Estimated by a model fitted to DFT

Compound, Space group, Case, Theory, Result
cubic CdTe, -, F_Te-P_Te complex, estimated HSE06, association energy for F_Te(+1) + P_Te(-1) → F_Te–P_Te(0) 0.44 eV
alpha-quartz SiO2, P3221, Sr on Si's site next to interstitial Fe, ML-predicted HSE06, binding energy of the pair in charge state +1 3.05 eV
α-Al2O3, R-3c, Sb_Al-V_O pair, surrogate HSE06, binding energy (positive if they attract) (Sb_Al(-2) + v_O(-1) → Sb_Al–v_O(-3)) 3.02 eV
baddeleyite-type HfO2, -, defect pair of Ti incorporated on the Hf sublattice and a vanadium interstitial defect, estimated hybrid DFT (HSE06), pairing energy for Ti_Hf[-1] + vanadium_i[-1] ⇌ (Ti_Hf-vanadium_i)[-2] (> 0 is attractive) 0.46 eV
bulk 2H-WS2, -, Si on W's site next to Si on W's site, ML-HSE06, defect-pair binding energy for Si_W(-2) + Si_W(-1) → Si_W–Si_W(-3) -0.6 eV
4H-SiC, P63mc, Na_Si-O_C complex, estimated HSE06, pair binding energy for a Fermi level at mid-gap 4.44 eV
wurtzite GaN, P63mc, Cl substituting for N and a single Mg atom replacing Ga on neighbouring sites, estimated HSE06, binding energy evaluated at the conduction band's bottom 1.07 eV
"Hf0.5Zr0.5O2 in hafnia's polar orthorhombic form, with Hf and Zr in alternate (001) planes", -, K at a site normally held by Zr adjacent to substitutional Y on the Zr site, estimated HSE06, binding energy of the complex formed via K_Zr(+1) + Y_Zr(0) → K_Zr–Y_Zr(+1) 0.29 eV
diamond cubic Si, Fd-3m, first-neighbour pair formed by an extra Na atom between lattice sites and substitutional As on the Si site, ML-predicted HSE06, binding energy with pair and constituents neutral 0.09 eV
c-BN, -, Sc_B-V_B pair, ML-predicted HSE06, fixed-charge binding energy (q = +1) 1.17 eV
bixbyite Sc2O3, -, Fe atom occupying a Sc site beside Ag in place of one Sc atom, estimated HSE06, binding energy associated with Ag_Sc(-2) + Fe_Sc(-1) → Ag_Sc–Fe_Sc(-3) -0.29 eV
orthorhombic Si2N2O, -, In-on-Si substitution paired with one Y atom in place of a host Si atom at nearest-neighbour distance, ML-HSE06, "energy lowering upon pairing, In_Si(-1) + Y_Si(-1) → In_Si–Y_Si(-2) -0.75 eV"
anatase TiO2, I41/amd, B_Ti-V_Ti complex, ML-predicted HSE06, reaction energy gain for B_Ti(0) + v_Ti(0) → B_Ti–v_Ti(0) 0.88 eV
zinc-blende ZnS, -, complex of Mg on the Zn site and a W atom occupying a Zn site, ML-estimated HSE06, "energy lowering upon pairing, Mg_Zn(0) + W_Zn(-1) → Mg_Zn–W_Zn(-1) 0.09 eV"
InGaZnO4, P2/m, "Mg on In's site next to Si on In's site, an ordered alloy", surrogate HSE06, pair binding energy at total charge +1 0.32 eV
β-Si3N4, -, substitutional C on the N site directly beside the C_Si substitutional defect, surrogate HSE06, binding energy of the pair in charge state -1 1.34 eV
"hafnon, HfSiO4", -, Sc_Hf substitutional defect paired with the Be-on-Hf substitution at nearest-neighbour distance, surrogate HSE06, pair binding energy for a Fermi level at the conduction band's bottom -0.54 eV
β-Ga2O3, -, As on O's site next to Fe on Ga's site, ML-predicted HSE06, binding energy (positive if they attract) (As_O(+1) + Fe_Ga(0) → As_O–Fe_Ga(+1)) 0.34 eV
zinc-blende GaAs, -, K substituting for Ga immediately neighbouring the P_As substitutional defect, ML-estimated HSE06, binding energy (attraction positive) for K_Ga(0) + P_As(0) → K_Ga–P_As(0) 0.48 eV
diamond (C), -, nearest-neighbor pair of chromium replacing a carbon atom and beryllium at a carbon site, ML-HSE06, binding energy of the pair in charge state 0 4.77 eV
monoclinic ZrO2, P21/c, As on O's site next to P on Zr's site, surrogate HSE06, binding energy of the neutral pair 3.93 eV
periclase (MgO), -, Sb substituting for Mg as a nearest neighbour of Sc substituting for Mg, ML-HSE06, "complex binding energy, Sb_Mg(-1) + Sc_Mg(+1) → Sb_Mg–Sc_Mg(0) 0.76 eV"
wurtzite AlN, P63mc, titanium replacing an aluminum atom paired with a Li_i interstitial, surrogate HSE06, stabilization energy of the pair in Ti_Al(0) + Li_i(+1) → Ti_Al–Li_i(+1) 0.29 eV
zinc-blende gallium monophosphide, No. 216, Cl incorporated on the P sublattice neighboring interstitial vanadium, ML-predicted HSE, binding energy (positive if they attract) (Cl_P(+2) + vanadium_i(+1) → Cl_P–vanadium_i(+3)) -0.49 eV